A fitted model's guesses for possibly hypothetical materials (not first-principles results)

[ML-r2SCAN+U and HSE06] GaCrSbO6 in P42nm: ε_s = 20.3
[ML-r2SCAN+rVV10 and HSE06] tetragonal Sr2XeF8 in P4/mnc, no. 128: ε_s = 7.5
[ML-r2SCAN+D4] monoclinic SbSi15S16 in Cm, no. 8: ε_s = 9.2
[ML-r2SCAN and r2SCAN+rVV10] SrZn5Te6 in P-3m1: ε_s = 13.3
[ML-r2SCAN] monoclinic Na4B2O5 in C2/c, no. 15: ε_s = 5.84
[ML-r2SCANh] monoclinic Sn3BaTe4Se12O3 in P21/c, no. 14: ε_s = 16.9
[ML-r2SCAN+U and HSE06] orthorhombic calcium mercury fluoride CaHgF4 in Cmc21, no. 36: ε_s = 10.6
[ML-r2SCAN] triclinic potassium tungsten telluride KWTe2 in P-1, no. 2: ε_s = 15.9